Estimated by a model fitted to DFT

Nb2B3 (010)/Mo (100) junction by surrogate r2SCAN+rVV10 -> work of interfacial separation 6.88 J m⁻²
Fm-3m SrS(100) on I41/a SrMoO4(001) by surrogate r2SCAN+rVV10 -> work of interfacial separation 0.44 J m⁻²
cubic LaAlO3 (110)/SnSb2Te4 (0001) junction by surrogate r2SCAN+rVV10 -> work of interfacial separation 0.36 J m⁻²
C2/m NbAs2(10-1) on Fm-3m TaN(100) by surrogate r2SCAN+rVV10 -> work of interfacial separation 1.71 J m⁻²
NiSi (001)/LaH2 (111) junction by surrogate r2SCAN+rVV10 -> work of interfacial separation 2.14 J m⁻²
NiAs (10-10)/InF3 (01-12) junction by surrogate r2SCAN+rVV10 (remark: this method failed a lab check: work of separation) -> work of interfacial separation 0.51 J m⁻²
Fm-3m Ag(100) on P63/mcm Sc5Si3(0001) by surrogate r2SCAN+rVV10 -> work of interfacial separation 2.3 J m⁻²
Sr3SnO (100)/LaBO3 (101) junction by surrogate r2SCAN+rVV10 (remark: this method failed a lab check: work of separation) -> work of interfacial separation 1.29 J m⁻²
Sc (0001) on top of MgCO3 (10−14) by surrogate r2SCAN+rVV10 (remark: this method failed a lab check: a work of adhesion's change between two substrates) -> work of separation (WoS) 0.98 J m⁻²
MoSe2 (0001)/RbPrSe2 (0001) junction by surrogate r2SCAN+rVV10 -> work of interfacial separation 0.3 J m⁻²
P63/mmc Sr(0001) on P312 SrGeTeO6(11-22) by surrogate r2SCAN+rVV10 (remark: this method failed a lab check: work of separation) -> work of interfacial separation 2.52 J m⁻²
rhombohedral InSe (0001)/In2Ge2O7 (010) junction by surrogate r2SCAN+rVV10 -> work of interfacial separation 0.43 J m⁻²
TaMoN (001)/InP (100) junction by surrogate r2SCAN+rVV10 (remark: this method failed a lab check: work of separation) -> work of interfacial separation 1.26 J m⁻²
PdTe (10-10)/TaB (010) junction by surrogate r2SCAN+rVV10 -> work of interfacial separation 3.46 J m⁻²
Al(001) on Nb-ended NbB2(0001) (aluminium diboride structure) by surrogate r2SCAN+rVV10 (remark: this method has passed no lab check, and failed one on pairs that react) -> work of separation (WoS) 4.4 J m⁻²
VP (10-10)/ThIr5 (0001) junction by surrogate r2SCAN+rVV10 -> work of interfacial separation 4.28 J m⁻²
Fddd TiSi2(001) on R-3 ZnGeO3(0001) by surrogate r2SCAN+rVV10 (remark: this method failed a lab check: work of separation) -> work of interfacial separation 1.49 J m⁻²
I4/mcm Mo2B(001) on I41/a BaWO4(001) by surrogate r2SCAN+rVV10 (remark: this method failed a lab check: work of separation) -> work of interfacial separation 1.54 J m⁻²
Co2FeSi (110)/AgGaS2 (101) junction by surrogate r2SCAN+rVV10 (remark: this method failed a lab check: work of separation) -> work of interfacial separation 1.71 J m⁻²
W2C (010)/Tl2O (0001) junction by surrogate r2SCAN+rVV10 (remark: this method failed a lab check: work of separation) -> work of interfacial separation 1.58 J m⁻²
NbIr (110)/HoMg (100) junction by surrogate r2SCAN+rVV10 -> work of interfacial separation 3.51 J m⁻²
Zr(0001) on YVO4(110) (zircon structure) by surrogate r2SCAN+rVV10 (remark: this method failed a lab check: a work of adhesion's change between two substrates) -> work of separation (WoS) 2.28 J m⁻²
Pnnm FeSe2(101) on I-42d MgSiAs2(101) by surrogate r2SCAN+rVV10 -> work of interfacial separation 0.74 J m⁻²
FeCo (110)/NaHoS2 (0001) junction by surrogate r2SCAN+rVV10 (remark: this method failed a lab check: work of separation) -> work of interfacial separation 0.51 J m⁻²
Pt (111)/Rb2PtS2 (011) junction by surrogate r2SCAN+rVV10 (remark: this method failed a lab check: work of separation) -> work of interfacial separation 0.99 J m⁻²
ZrTe2 (0001)/NiB (010) junction by surrogate r2SCAN+rVV10 -> work of interfacial separation 0.75 J m⁻²
Nb (110)/CeO2 (110) junction by surrogate r2SCAN+rVV10 (remark: this method failed a lab check: work of separation) -> work of interfacial separation 2.72 J m⁻²
Pd (001) on top of α-silicon nitride-type Si3N4 (0001) by surrogate r2SCAN+rVV10 (remark: this method failed its lab check) -> work of separation (WoS) 2.14 J m⁻²
Tc (10-10)/Ta2N (11-2-1) junction by surrogate r2SCAN+rVV10 -> work of interfacial separation 5.05 J m⁻²
ErAs (100)/Pt3Ge (101) junction by surrogate r2SCAN+rVV10 -> work of interfacial separation 2.24 J m⁻²
Bi2GeO5 (110)/hexagonal GaN (11-20) junction by surrogate r2SCAN+rVV10 -> work of interfacial separation 0.9 J m⁻²
LaRu2 (111)/Ta2C (0001) junction by surrogate r2SCAN+rVV10 -> work of interfacial separation 3.29 J m⁻²